Rough figures, taken from calculations and perturbed at random.

The approximate HSE06 binding energy (positive if they attract) (between neutral defects) for the F_S–v_S complex in molybdenite (MoS₂) (#194) is 0.02 eV.
In approximate HSE06, the binding energy (positive if they attract) (between neutral defects) associated with the F_C–Oᵢ complex in 4H-SiC is about 5.2 eV.
The approximate HSE06 prediction for the binding energy (positive if they attract) (between neutral defects) of the In_Ga–S_N complex in α-GaN is about -0.20 eV.
Using approximate HSE06, we find that the binding energy (positive if they attract) (between neutral defects) for Al on Ga's site next to Fe on Ga's site in beta-Ga2O3 (C2/m) is about -0.03 eV.
The approximate HSE06 value of the binding energy (positive if they attract) (between neutral defects) for Si on Ge's site next to Si on Ge's site in α-quartz GeO2 (P3121) is about -0.28 eV.
According to approximate HSE06, the binding energy (positive if they attract) (between neutral defects) for a complex of an Al-on-Si substitution and a vanadium-on-Si substitution in 4H-SiC (#186) equals 1.37 eV.
The approximate HSE06 functional places the binding energy (positive if they attract) (between neutral defects) for O on P's site next to a vacancy of Ga in zinc-blende GaP (F-43m) (remark: v_Ga can rearrange into a lower defect) at about 2.14 eV.
Checked the approximate HSE06 binding energy (positive if they attract) (between neutral defects) for the Si_N–Hᵢ complex in β-Si₃N₄ (#176) and got about 3.91 eV.
The approximate HSE06 number for the binding energy (positive if they attract) (between neutral defects) of the Nb_W–O_S complex in 2H-WS₂ (#194) is about -0.16 eV.
Within the approximate HSE06 approximation, the binding energy (positive if they attract) (between neutral defects) for Al on Si's site next to B on Si's site in α-quartz SiO2 (P3221) (remark: the host may rearrange around Al_Si–B_Si(0)) takes the value about 1.17 eV.
Approximate HSE06 puts the binding energy (positive if they attract) (between neutral defects) for the Y_Hf–v_O complex in ferroelectric orthorhombic HfO₂ at about 3.65 eV.
The approximate HSE06 result for the binding energy (positive if they attract) (between neutral defects) of the Hᵢ–Oᵢ complex in monoclinic HfO₂ is 3.53 eV.
Evaluating the binding energy (positive if they attract) (between neutral defects) for the Ca_Zr–F_O complex in monoclinic ZrO₂ (#14) (remark: the host may rearrange around Ca_Zr(0)) with approximate HSE06 gives about 4.18 eV.
With approximate HSE06, the binding energy (positive if they attract) (between neutral defects) for Ta on Sn's site next to Zn on Sn's site in rutile SnO2 (P42/mnm) is 3.1 eV.
For the binding energy (positive if they attract) (between neutral defects) for the Ca_Ga–Sc_Ga complex in α-GaN, the approximate HSE06 value is 0.24 eV.
Using approximate HSE06, we find that the binding energy (positive if they attract) (between neutral defects) for the Be_Al–Si_Al complex in zinc-blende AlAs (#216) is 2.2 eV.
Approximate HSE06 puts the binding energy (positive if they attract) (between neutral defects) for the Cl_O–Ga_Al complex in sapphire (Al₂O₃) at about 1.10 eV.
